All results below come from a machine-learned surrogate that estimates what the named method would give; none is a calculation or measurement. Some random noise has been added.

Property: E_bind for neutral pair from neutral constituents (positive means attraction); system: the (Co_Si + C_Si) complex in Si (elemental silicon); surrogate DFT-HSE06 value: about 0.2 eV.
The surrogate DFT-r2SCAN number for the segregation energy (dopant energy at the best interface site minus that inside the semiconductor) of a substitutional nitrogen atom located at the Si(110)/NiSi2 boundary (remark: an idealized interface) is about -1.8 eV.
Within the surrogate r2SCAN+rVV10 approximation, the work of separation (relaxed separated slabs minus the joined interface, per unit area, with the impurity on its preferred side) for TiSi2(001) (C54 structure) coated with Sb(0001), with an amount of sulfur equivalent to 1.78 ML at the boundary (remark: this method has passed no lab check, and failed one on pairs that react) takes the value 0.35 J m⁻².
For the E_bind (neutral pair from neutral constituents, positive if bound) of the Ni_{B}–Pt_{i} center in cubic BAs (#216), surrogate DFT-HSE06 yields 1.49 eV.
[surrogate DFT-r2SCAN] The best-site segregation energy (interface minus semiconductor interior) for an interstitial cobalt atom at the junction of a-Ga0.9Al0.1O1.5 and Si(001) (remark: an idealized interface; a learned potential made the glass) is about -0.2 eV.
The surrogate DFT-HSE06 prediction for the pair binding energy for neutral defects (positive if bound) of Pd on Ge's site next to interstitial Cl in alpha-quartz GeO2 (P3121) is 3.01 eV.
The table lists the surrogate DFT-r2SCAN interfacial segregation energy (energy at the preferred interface site, taking the semiconductor interior as zero) for beryllium on the Si sublattice placed at the HfGe (FeB type)-on-Si(111) interface (remark: an idealized interface) as about -1.84 eV.
In surrogate DFT-HSE06, the complex binding energy (neutral defects, positive means attraction) associated with interstitial Au next to interstitial Sc in zinc-blende GaSb (F-43m) is 0.89 eV.
In the surrogate DFT-HSE06 description of a single carbon interstitial held at the dopant-decorated vacancy SnV in diamond cubic Si (Fd3̄m, #227), the neutral-interstitial binding energy is 5.10 eV.
Modelling tellurium on a lattice site paired with aluminum on a lattice site in Si with surrogate DFT-HSE06, one finds that the binding energy (positive if they attract) (between neutral defects) is about 2.13 eV.
